Estimates for ideal, clean interfaces

| crystal | functional | remark | interfacial work of separation [J m⁻²] |
|---|---|---|---|
| Pnma MoGe2(001) on I4/mmm TiH2(101) | ML-r²SCAN+rVV10 | - | 2.46 |
| Pt3Ge(211)/TiIr3(110) interface | ML-r²SCAN+rVV10 | - | 4.75 |
| anti-CdI2-type Nb2C(01−11) with a Nb(110) overlayer | ML-r²SCAN+rVV10 | this method has passed no lab check, and failed one on pairs that react | 4.16 |
| PtO2(100)/rhombohedral LaAlO3(10-14) interface | ML-r²SCAN+rVV10 | - | 3.02 |
| Co2MnGa(110)/Bi2O2Se(103) interface | ML-r²SCAN+rVV10 | this method failed a lab check: work of separation | 1.49 |
| Ti6Ge5(010)/TiGa3(112) interface | ML-r²SCAN+rVV10 | - | 2.7 |
| V3Si(100)/TaC(100) interface | ML-r²SCAN+rVV10 | - | 3.93 |
| SrGa4(101)/Sc3InN(100) interface | ML-r²SCAN+rVV10 | - | 2.2 |
| F-43m Li2AgSb(100) on Fm-3m SnTe(100) | ML-r²SCAN+rVV10 | - | 1.01 |
| BiFeO3(11-20)/AlSb(110) interface | ML-r²SCAN+rVV10 | - | 1.73 |
| GaAs(100)/TmOI(001) interface | ML-r²SCAN+rVV10 | - | 0.38 |
| R-3m SrSn2As2(0001) on Fm-3m DyH2(111) | ML-r²SCAN+rVV10 | - | 0.81 |